A fitted model's guesses for materials that may not exist (not first-principles results):

Pd7ZrSb2 (I4/mmm, No. 139) was studied in ML-DFT-r2SCAN, where its ρ0 × λ equals 25.8 ×10⁻¹⁶ Ω m². Within ML-DFT-r2SCAN, AlGaLaSi2 (I-4m2, No. 119) is found to have a ρ0 × λ of 12.9 ×10⁻¹⁶ Ω m².